ML estimates

ML-r2SCAN+U gives the (100) face of orthorhombic PtCrTeO<sub>6</sub> (Pnn2) a surface energy of 1.20 J m-2.
ML-r2SCAN+rVV10 gives amorphous Cu74P20Si6 oxide (remark: a learned potential made the glass) a Young's modulus of elasticity of 66 GPa.